Output of a DFT surrogate for real and hypothetical materials.

When monoclinic C8H7NO3S [No. 11] is calculated with ML-r2SCAN+rVV10, the average electron effective mass is 5 m_e.
When monoclinic V3I4 [No. 12] is calculated with ML-HSE06, the average electron effective mass is 2.0 m_e.
We ran ML-r2SCAN+rVV10 on monoclinic BSb [No. 12] and found that its average electron effective mass is 0.3 m_e.
We ran ML-r2SCAN+rVV10 on orthorhombic RhVMn2CsS9 [No. 32] and found that its average electron effective mass is 4 m_e.
We ran ML-r2SCAN+rVV10 on cubic Au3Pr3Sb4 [No. 220] and found that its average electron effective mass is 0.27 m_e.
When triclinic C9H10CeNO12 [No. 2] is calculated with ML-r2SCAN+rVV10, the average electron effective mass is 6 m_e.
When cubic Sn6Ag9Al13Be6P26 [No. 217] is calculated with ML-r2SCAN, the average electron effective mass is 0.5 m_e.
We ran ML-r2SCAN+rVV10 on monoclinic SnMg6N2Cl14 [No. 12] and found that its average electron effective mass is 8 m_e.
When Al8CON6 [Pmn21] is calculated with ML-r2SCAN, the average electron effective mass is 0.4 m_e.
When orthorhombic MnPb3Cl8 [No. 21] is calculated with ML-r2SCAN+U+rVV10, the average electron effective mass is 0.7 m_e.
We ran ML-r2SCAN on monoclinic V2SnBaO8 [No. 12] and found that its average electron effective mass is 3 m_e.
When monoclinic Cs2SbS14 [No. 14] is calculated with ML-r2SCAN+rVV10, the average electron effective mass is 5 m_e.
When trigonal Al3In2N5 [No. 164] is calculated with ML-r2SCAN, the average electron effective mass is 0.26 m_e.
We ran ML-r2SCAN on orthorhombic WMoSn2Ga4O16 [No. 65] and found that its average electron effective mass is 0.8 m_e.
When monoclinic C9H8Cl2O [No. 14] is calculated with ML-r2SCAN+rVV10, the average electron effective mass is 5 m_e.
We ran ML-r2SCAN+rVV10 on BOF [Cm] and found that its average electron effective mass is 0.7 m_e.
We ran ML-r2SCAN+rVV10 on tetragonal CsTlS2H2 [No. 87] and found that its average electron effective mass is 0.4 m_e.
When cubic IrLiK2F6 [No. 225] is calculated with ML-r2SCAN, the average electron effective mass is 2.5 m_e.
We ran ML-r2SCAN on NaLiF2 [C2/c] and found that its average electron effective mass is 0.6 m_e.
We ran ML-r2SCAN on cubic SnIrZrLi [No. 216] and found that its average electron effective mass is 1.5 m_e.
When orthorhombic Zr2Cd3O7 [No. 62] is calculated with ML-r2SCAN+rVV10, the average electron effective mass is 0.3 m_e.
When orthorhombic AuCsTe [No. 51] is calculated with ML-r2SCAN+rVV10, the average electron effective mass is 0.4 m_e.
When hexagonal Y2TlCsS4 [No. 187] is calculated with ML-r2SCAN+rVV10, the average electron effective mass is 0.8 m_e.
We ran ML-r2SCAN on tetragonal AlGaSe2 [No. 140] and found that its average electron effective mass is 0.3 m_e.